| Compound | Method | Remark | ΦBn [eV] |
|---|---|---|---|
| Ti2Ga in contact with GaAs(100) | ML-r2SCAN with HSE06 band edges | this method failed a lab check | 0.57 |
| LaZn in contact with GaP(100) | ML-r2SCAN with HSE06 band edges | this method failed a lab check | 0.84 |
| Au3Zn in contact with Si(111), with Ca segregation | ML-r2SCAN with HSE06 band edges | this method failed a lab check | 0.59 |
| NbO on diamond(001) | ML-r2SCAN with HSE06 band edges | this method failed a lab check | 4.08 |
| YGa2 in contact with GaP(100) | ML-r2SCAN with HSE06 band edges | this method failed a lab check | 0.96 |
| ZrNi2Ga in contact with 6H-SiC(000-1) | ML-r2SCAN with HSE06 band edges | this method failed a lab check | 1.11 |
| W2B in contact with InP(100) | ML-r2SCAN with HSE06 band edges | this method failed a lab check | 0.36 |
| Zr2Ag in contact with 4H-SiC(0001) | ML-r2SCAN with HSE06 band edges | this method failed a lab check | 1.27 |